Predictions of a model fitted to DFT for materials that may not exist

ML-r2SCAN+rVV10 run on Zn3Ga5Ag3PbS13 (P-1) finished: mean lattice thermal conductivity with one isotope of each element at 300 K by the Boltzmann equation in r2SCAN = 0.70 W/(m K)
ML-r2SCAN+rVV10 run on AgScCl4 (Pbcn), 300 K finished: isotopically pure lattice thermal conductivity = 0.60 W/(m K)
ML-r2SCAN+rVV10 run on TlPdPS4 (I4/mcm) finished: mean lattice thermal conductivity with one isotope of each element at 300 K by the Boltzmann equation in r2SCAN = 1.04 W/(m K)
ML-r²SCAN run on Y3CuO5 (C2/m), at 300 K finished: isotopically pure lattice thermal conductivity = 5.6 W/(m K)
ML-r²SCAN run on ZrGeO3 (Pca21) finished: mean lattice thermal conductivity with one isotope of each element at 300 K by the Boltzmann equation in r2SCAN = 6.8 W/(m K)
ML-r²SCAN run on Hf2Ti3SnO12 (P-1), temperature: 300 finished: mean lattice thermal conductivity with one isotope of each element at 300 K by the Boltzmann equation in r2SCAN = 2.89 W/(m K)
ML-r2SCAN+rVV10 run on V9Co2P3O32 (I4/m), 300 K finished: isotopically pure lattice thermal conductivity = 4.2 W/(m K)
ML-r²SCAN run on Dy3WO6(AuO3) (P63), 300 K finished: isotopically pure lattice thermal conductivity = 2.43 W/(m K)
ML-r²SCAN run on Au8SnS6 (Pna21), 300 K finished: isotopically pure lattice thermal conductivity = 0.64 W/(m K)
ML-r2SCAN+rVV10 run on BaTa2BeSiO9 (Imm2), 300 K finished: isotopically pure lattice thermal conductivity = 4.8 W/(m K)
ML-r²SCAN run on Cd6TeO6F6 (R-3), 300 K finished: isotopically pure lattice thermal conductivity = 2.67 W/(m K)
ML-r²SCAN run on Ra3CdTa2O9 (P-1) finished: mean lattice thermal conductivity with one isotope of each element at 300 K by the Boltzmann equation in r2SCAN = 1.86 W/(m K)
ML-r2SCAN+U run on Ni3Ge3V2O12 (I212121), at 300 K finished: isotopically pure lattice thermal conductivity = 11.3 W/(m K)
ML-r²SCAN run on SmRh4Br10OF (P1), at 300 K finished: isotopically pure lattice thermal conductivity = 1.21 W/(m K)
ML-r²SCAN run on FeGa3O6 (P-1), at 300 K finished: isotopically pure lattice thermal conductivity = 13.7 W/(m K)
ML-r²SCAN run on Sr2LaScO5 (C2/c), at 300 K finished: isotopically pure lattice thermal conductivity = 2.18 W/(m K)